Surrogate-model predictions

Q: What does ML-predicted HSE give for a lanthanum dopant on a hafnium site paired with an arsenic dopant on an oxygen site in o-HfO2 [Pca21] (remark: shallow levels aren't counted)?
A: The E(0/-2) - E_VBM is 2.84 eV.

Task: estimate the ML-estimated r²SCAN result for diffusion of interstitial molybdenum in rutile GeO2 [P42/mnm] (q = +3).
Answer: migration barrier 2.2 eV

Task: estimate the surrogate HSE result for substitutional bismuth paired with substitutional beryllium in cubic diamond (C).
Answer: pairing energy (> 0 is attractive) for n-type limit, EF = Ec 0.39 eV

Task: estimate the ML-estimated HSE result for P on Ti's site next to interstitial Co in rutile TiO2 [P42/mnm].
Answer: pairing energy (> 0 is attractive) for (P_Ti-Co_i)[-1] formed from P_Ti[-1] + Co_i[0] 0.6 eV

Q: What does ML-predicted HSE give for Ni on Si's site next to Zn on Si's site in ZrSiO4 [I41/amd] (remark: shallow levels aren't counted)?
A: The E(+2/+1) - E_VBM is 0.19 eV.

Q: What does estimated HSE give for a tin dopant on a gallium site paired with a chlorine dopant on a nitrogen site in GaN?
A: The pairing energy (> 0 is attractive) for neutral pair from neutral constituents is 0.42 eV.

Task: estimate the ML-predicted HSE result for substitutional germanium paired with substitutional chlorine in Si (remark: shallow levels aren't counted).
Answer: E(+1/0) - E_VBM 0.96 eV

Task: estimate the surrogate HSE result for an antimony dopant on a molybdenum site paired with a carbon dopant on a sulfur site in 2H-MoS2.
Answer: pairing energy (> 0 is attractive) for neutral pair from neutral constituents 0.34 eV

Q: What does surrogate HSE give for K on Hf's site next to K on Zr's site in HfZrO4 [Pc] (an ordered alloy) (remark: shallow levels aren't counted)?
A: The E(+1/0) - E_VBM is 0.89 eV.

Q: What does ML-predicted HSE give for copper in an interstitial position paired with a silicon dopant on a zirconium site in monoclinic O2Zr [P21/c] (remark: shallow levels aren't counted)?
A: The E(+1/-1) - E_VBM is 4.3 eV.

Q: What does estimated HSE give for a zirconium dopant on a silicon site paired with a cadmium dopant on a silicon site in quartz (O2Si) [P3221]?
A: The pairing energy (> 0 is attractive) for neutral pair from neutral constituents is 0.88 eV.

Task: estimate the ML-predicted HSE result for a nitrogen dopant on an oxygen site paired with an iron dopant on a titanium site in tetragonal O3SrTi (remark: shallow levels aren't counted).
Answer: E(-2/-3) - E_VBM 3.23 eV

Q: What does estimated r²SCAN give for vacancy-assisted diffusion of substitutional arsenic on oxygen sites in bixbyite In2O3 [Ia-3] (q = +1)?
A: The migration barrier is 2.24 eV.

Task: estimate the ML-predicted HSE result for a germanium dopant on a silicon site paired with a silver dopant on a carbon site in 4H-CSi [P63mc].
Answer: pairing energy (> 0 is attractive) for (Ag_C-Ge_Si)[+1] formed from Ag_C[+1] + Ge_Si[0] 0.17 eV

Q: What does surrogate HSE give for carbon in an interstitial position paired with substitutional boron in Ge?
A: The pairing energy (> 0 is attractive) for (B_Ge-C_i)[0] formed from B_Ge[-1] + C_i[+1] is 1.3 eV.

Task: estimate the ML-HSE result for sodium in an interstitial position paired with a molybdenum dopant on a gallium site in monoclinic Ga2O3.
Answer: pairing energy (> 0 is attractive) for (Mo_Ga-Na_i)[+3] formed from Mo_Ga[+2] + Na_i[+1] -0.7 eV